Estimates, from a fitted model

For each compound: ML-estimated forbidden gap [eV]; ML-estimated bulk modulus [GPa]; ML-estimated electronic dielectric constant; ML-estimated volume per atom [Å³/atom]
CrTiO₃: 1.0 179 6.1 10.10
DyHgS₂Br: 2.6 36.1 5.5 25.7
Cd₃Sc₂Si₃O₁₂: 4.8 150 3.45 11.41
Si₀.₀₂Ge₀.₉₈O₂: 4.9 83 3.18 12.09
LaMg2H7Zn: 2.7 55 5.2 10.76
Sn₀.₈In₀.₂O₂: 3.7 201 3.92 11.87
Y3GaSe6: 2.0 62 6.6 25.5
Zn₀.₁₉Mn₀.₈₁GeN₂: 2.7 163 5.4 12.15
Ge2Se3S (P-3m1): 2.1 16.9 6.0 27.1
K₂Nb₄O₁₁: 3.6 91 4.13 14.59
Tb₁.₆Sb₀.₄Te₃: 0.48 55 15.2 30.0
Li₂ZnSiS₄: 4.0 51 4.39 19.34
RbTmSe2: 3.2 41.1 4.94 29.5
Cr₀.₂₅In₀.₇₅AgSe₂: 1.0 52 8.9 24.5
Ga₁.₉₃Cu₀.₀₇Se₂.₉₅: 2.0 45.5 6.7 24.5
GdH2BrO5: 4.9 54 3.29 12.21
Rb₂.₂Tl₀.₈BiS₃: 1.9 17.2 5.2 32.4
LiSc(SeO3)2: 5.5 40.9 3.29 13.76
Gd₃.₉₈Nd₀.₀₂TiSe₄O₄: 0.33 80 7.6 19.54
Li2TeSe0.15S2.85: 2.0 29.3 7.0 20.8
GaP₀.₅Sb₀.₅: 1.5 73 11.5 24.0
GaN₀.₉₉₉₉C₀.₀₀₀₁: 3.4 207 5.1 11.47
SrLiF₃: 11.0 79 2.21 11.68
In₀.₁₅Ga₀.₈₅Sb: 0.57 55 14.9 29.4